Approximate values: calculated results with some random noise added.

Based on approximate hybrid DFT (HSE06), the band offset shift (In₀.₅Al₀.₅P − In₀.₅Ga₀.₅P) for oxygen substituted for phosphorus at the interface of In₀.₅Al₀.₅P grown on In₀.₅Ga₀.₅P(001) (1.55×10¹⁴ cm⁻²) is estimated at 0.0 eV.
The approximate DFT (r2SCAN) result for the E_rel (lowest found at r = 4.33 Å, q = +2, zero at the nearest pair) of the Hf_Al–Cl_O complex in corundum (aluminum(III) oxide) is -0.13 eV.
The highest transition-state energy among solute hops that approximate DFT (r2SCAN) assigns to v_Te-mediated Cl_Te diffusion in zinc-blende cadmium(II) telluride (+3 charge state) (remark: The guest and the vacancy have formal charges of one sign, so they may repel, and be kept together only by the definition; The lowest form's or the saddle's largest moves, in the smaller cell and then in HSE06, add up to over 0.8 Å, so HSE06's value is less sure) is 0.6 eV.
Q: What is the approximate hybrid DFT (HSE06) E_c − ε(+2/+1) for the S_C–Ge_Si complex in 4H-carborundum? A: 0.25 eV.
For the Fᵢ–Si_Hf complex in monoclinic hafnium(IV) oxide (P2₁/c) (remark: the host may rearrange around Si_Hf–F_i(0); Si_Hf–F_i can rearrange into a lower defect), the ε(0/-1) − E_v at the approximate PBE0 level of theory is 2.1 eV.
The approximate hybrid DFT (HSE06) result for the conduction-band offset (Si₀.₅Ge₀.₅ minus Si) of the interface of Si0.5Ge0.5 on Si(111) (remark: the alloy is an ordered stand-in) is about -0.02 eV.
Note that the approximate hybrid DFT (HSE06) energy for Ga-site substitution in the GaSb interior with respect to the main interfacial site for manganese substituted for gallium at the interface of InAs grown on GaSb(001) (1.33×10¹⁴ cm⁻²) is -0.02 eV.
In approximate dielectric-dependent hybrid + SOC, the valence-band offset (SrHfO₃ minus PbHfO₃) associated with a strontium hafnate/lead hafnate heterostructure on LaInO₃(001) is about -1.20 eV.
